Rough figures, taken from calculations and perturbed at random.

The E_f^vac obtained with approximate DFT (r2SCAN) for Si migration by the vacancy mechanism in Ta (Im-3m, bcc, on Ta's site, paired with a vacancy of Ta) is about 2.4 eV.
The entry for the platinum–vacancy pair moving on the rhodium sublattice in fcc Rh records the approximate DFT (r2SCAN) E_f^vac as 1.4 eV.
Note that the approximate DFT (r2SCAN) E_f^vac for the magnesium–vacancy pair moving on the silver sublattice in fcc Ag is 0.91 eV.
The approximate DFT (r2SCAN) prediction for the E_f^vac of the chromium–vacancy pair moving on the iridium sublattice in fcc Ir is 1.96 eV.
In the approximate DFT (r2SCAN) description of the rhenium–vacancy pair moving on the tantalum sublattice in bcc Ta, the E_f^vac is 2.92 eV.
Turning to the rhenium–vacancy pair moving on the copper sublattice in fcc Cu (remark: The lowest form has the vacancy as far from the guest as the definition allows, so they may repel, and be kept together only by the definition), the approximate DFT (r2SCAN) E_f^vac amounts to 0.98 eV.
